{"formula": "La2BiSb3O12", "sg": "C2", "xc": "ML-r2SCAN shifted to the HSE06 gap", "refractive index at long wavelengths": 2.01}
{"formula": "ScTiC2", "sg": "R-3m", "xc": "ML-r2SCAN", "elastic constant (C33) [GPa]": 395}
{"formula": "Ga7 Sc1 Se20", "sg": "No. 8", "xc": "ML-r2SCAN+rVV10", "hole density of states mass [m_e]": 2.87}
{"formula": "HoSc2BiSe2O12", "sg": "P-1", "xc": "ML-r2SCAN shifted to the HSE06 gap", "onset of direct absorption at 10 per μm [eV]": 5.15}